{"formula": "1L-GaS/hafnium (10-10) interface", "xc": "ML-r²SCAN+rVV10 with HSE06 band edges", "remark": "this method failed a lab check", "electron Schottky barrier [eV]": 1.76}